Calculated results with some random noise added

{"formula": "monoclinic HfO2", "sg": "P21/c", "case": "N on O's site next to S on O's site", "xc": "approximate hybrid DFT (HSE06)", "remark": "N_O–S_O(+7) has rearranged away from the named sites; N_O–S_O(+7) may not be converged; the host may rearrange around N_O(+3); a level of N_O–S_O may be missing", "association energy ((N(O)-S(O))^{•••••••} from N(O)^{•••} + S(O)^{••••}, energy released on pairing) [eV]": 0.9}